Machine-learning estimates, not calculations

{"compound": "tin(101) on Ca3AsN(110)", "method": "surrogate r²SCAN+rVV10", "remark": "this method failed a lab check: work of separation", "work of separation [J/m²]": 1.2}
{"compound": "tin(110) on beryllium selenide (110)", "method": "surrogate r²SCAN+rVV10", "remark": "this method failed a lab check: work of separation", "work of separation [J/m²]": 0.4}
{"compound": "Sr2ZnN2(001) on InGaP2(112) [zincblende (110)]", "method": "surrogate r²SCAN+rVV10", "work of separation [J/m²]": 0.6}
{"compound": "cerium(001)/palladium monosilicide (011) interface", "method": "surrogate r²SCAN+rVV10", "remark": "this method has passed no lab check, and failed one on pairs that react", "work of separation [J/m²]": 3.1}
{"compound": "Zr(0001) on Sr2TiO4(001) (K2NiF4 structure)", "method": "surrogate r²SCAN+rVV10", "remark": "this method failed a lab check: a work of adhesion's change between two substrates", "work of separation [J/m²]": 1.9}
{"compound": "thorium(111) on titanium digermanide (111)", "method": "surrogate r²SCAN+rVV10", "work of separation [J/m²]": 2.8}
{"compound": "Pnma HfSi(110) on P6/mmm HfB2(0001)", "method": "surrogate r²SCAN+rVV10", "work of separation [J/m²]": 4.1}
{"compound": "Pm-3m NbO(110) on F-43m InAs(110)", "method": "surrogate r²SCAN+rVV10", "remark": "this method failed a lab check: work of separation", "work of separation [J/m²]": 2}